Approximate values: calculated results with some random noise added.

[approximate r²SCAN] The unrelaxed W_sep for Os3Ta on amorphous SiO2 (remark: a learned potential made the glass) is about 1.73 J m-2.
Property: ΔSBH for electrons; system: sample 6 of the Si/amorphous Ti0.50Si0.50 junction with Si replaced by As at site 10 of the film (neighbour shell of 4 Ti and 4 Si); approximate r²SCAN (VASP, relaxed, k points: 4) value: about -0.01 eV.
When Na migration by the interstitial mechanism in Cu2O (Pn-3m, cuprite, charge +1) is treated with approximate r²SCAN, the three-dimensional migration energy is about 0.2 eV.
This section concerns cubic LaSb(100) on top of orthorhombic InGaN2(010) [wurtzite (10-10)] (remark: this method failed a lab check: a barrier's change between two metals on one substrate), whose p-SBH in approximate r²SCAN+rVV10 with HSE06 band edges is about 1.37 eV.
The approximate HSE06 binding energy (energy released on pairing) for neutral pair from neutral constituents for the complex formed by As at the N position and a missing Ga atom (As_N–v_Ga) in wurtzite gallium(III) nitride (remark: As_N–v_Ga(0) can rearrange into a lower defect; As_N–v_Ga can rearrange into a lower defect) is about 4.05 eV.
The approximate r²SCAN+rVV10 with HSE06 band edges result for the Ec(SnSe2) - Ec(WSe2) of SnSe2 on WSe2 is about -1.4 eV.
Our approximate HSE06 estimate of the metastable donor level (+1/0) above Ev for the complex formed by a missing Sr atom and a H interstitial defect (v_Sr–H_i) in antiferrodistortive strontium titanium oxide (remark: sensitive to the host's soft mode; the perfect host can distort, which the reference lacks; the host may rearrange around v_Sr–H_i(+1)) is about 1.21 eV.
In approximate r²SCAN+rVV10 with HSE06 band edges, the n-SBH associated with CuAu(101) in contact with SiO2(100) (rutile type) is 2.36 eV.
The approximate r²SCAN+rVV10 with HSE06 band edges value of the n-SBH for cubic TiW(110) [bcc (110)] on top of orthorhombic BaSiN2(010) (remark: this method failed a lab check: a barrier's change between two metals on one substrate) is about 3.3 eV.
The approximate r²SCAN+rVV10 result for the W_sep of a tetragonal BaCu2O2(100)/monoclinic BiO2(100) junction is about 1.0 J m-2.
Approximate HSE06 + SOC puts the Ev(Si0.28125Ge0.71875) - Ev(Ge) for the interface of SiGe (Ge fraction 0.71875) with Ge, (110) orientation, at the in-plane lattice constant of Ge at about -0.11 eV.
For a system consisting of the complex formed by C at the N position and a missing B atom (C_N–v_B) in h-boron nitride (remark: C_N–v_B(0) can rearrange into a lower defect; C_N–v_B can rearrange into a lower defect; v_B can rearrange into a lower defect), the approximate HSE06 binding energy (energy released on pairing) for neutral pair from neutral constituents is 2.20 eV.
For F migration by the vacancy mechanism in Ga2O3 (C2/m, β-phase, on O's site, paired with a vacancy of O, charge +3) (remark: The guest and the vacancy have formal charges of one sign, so they may repel, and be kept together only by the definition), we find the approximate r²SCAN upper bound to the energy barrier for migration in three dimensions to be 3.0 eV.
Using approximate HSE06, we find that the binding energy (energy released on pairing) for neutral pair from neutral constituents for the complex formed by Sn at the Ge position and a F interstitial defect (Sn_Ge–F_i) in zinc blende SiGe (modeled as an ordered alloy) (remark: Sn_Ge–F_i(0) may not be converged; Sn_Ge(0) can rearrange into a lower defect; F_i can rearrange into a lower defect) is about 0.45 eV.
The approximate HSE06 result for the transition level (+2/0) below Ec of a vacancy of Hf next to a vacancy of O in HfSiO4 (I41/amd) (remark: the host may rearrange around v_Hf–v_O(+2)) is about 6.33 eV.
With the approximate r²SCAN+rVV10 with HSE06 band edges functional, the Ev(RbO) - Ev(NaHoS2) for the orthorhombic RbO(011)/rhombohedral NaHoS2(0001) heterojunction (remark: 4f levels left out) works out to 1.32 eV.
The approximate r²SCAN+rVV10 with HSE06 band edges value of the Ev(CdS) - Ev(OsP2) for F-43m CdS(100) on Pnnm OsP2(101) is -1.5 eV.
The approximate r²SCAN (VASP, relaxed) data give the ΔSBH for electrons for the antimony dopant replacing germanium at site 7 of plane 2, next to 1 Ti, 2 Ge and 1 Si atoms, in an amorphous Ti0.50(Si,Ge)0.50 contact to Si0.5Ge0.5 (wide sample 9) as about -0.1 eV.
